Within ML-r2SCAN+rVV10, Zn₉GeCl₆O₈ (space group Pmma) is found to have a bulk modulus K of 60 GPa. BaBe3Se4 (space group I-42m) was studied in ML-HSE06 with spin-orbit coupling where it matters, averaged at 300 K, over all directions, where its HSE06 mean hole effective mass mh* equals 0.6 mₑ.